Properties predicted by machine learning for possibly hypothetical materials:

Task: estimate the ML-HSE06 result for Nb<sub>2</sub>AgO<sub>6</sub> in No. 14.
Answer: estimated band gap 1.77 eV

Task: estimate the ML-DD-r²SCANH with spin-orbit coupling result for AlInCu<sub>2</sub>S<sub>4</sub> in No. 121.
Answer: estimated band gap 1.87 eV

Q: What does ML-HSE06 give for Zn<sub>2</sub>TiO<sub>4</sub> in No. 62?
A: The estimated band gap is 4.77 eV.

Task: estimate the ML-HSE06 result for Al<sub>3</sub>Zr<sub>3</sub>YN<sub>8</sub> in No. 12.
Answer: estimated band gap 1.71 eV

Q: What does ML-HSE06 give for WScO<sub>4</sub> in No. 2?
A: The estimated band gap is 1.76 eV.

Task: estimate the ML-HSE06 result for YBaK<sub>5</sub>Se<sub>3</sub>I<sub>4</sub> in No. 11.
Answer: estimated band gap 3.51 eV

Q: What does ML-HSE06 give for KCu4(PO4)3 in C2/c?
A: The estimated band gap is 3.84 eV.

Q: What does ML-HSE06 give for Bi<sub>2</sub>Er<sub>3</sub>O<sub>8</sub> in No. 5 (remark: 4f levels left out)?
A: The estimated band gap is 0.70 eV.

Q: What does ML-HSE06 give for Mg(AsF6)F in Imma?
A: The estimated band gap is 7.03 eV.

Q: What does ML-HSE06 give for Rb6Ru2O7 in P21/c?
A: The estimated band gap is 2.22 eV.

Task: estimate the ML-HSE06 result for Ba2Mn3Bi2O2 in I4/mmm.
Answer: estimated band gap 0.55 eV

Q: What does ML-HSE06 give for InLaSi<sub>2</sub> in No. 2?
A: The estimated band gap is 0.00 eV.

Q: What does ML-HSE06 give for MgLi<sub>2</sub>Br<sub>4</sub> in No. 82?
A: The estimated band gap is 5.76 eV.

Q: What does ML-HSE06 give for Sc2Zr5O13 in P1?
A: The estimated band gap is 5.44 eV.

Task: estimate the ML-GW (G0W0@r²SCAN) result for Li<sub>3</sub>NaO<sub>4</sub>·8H<sub>2</sub>O in No. 1.
Answer: estimated band gap 8.12 eV

Task: estimate the ML-HSE06 result for Ta<sub>6</sub>Tl<sub>2</sub>O<sub>11</sub> in No. 164.
Answer: estimated band gap 0.33 eV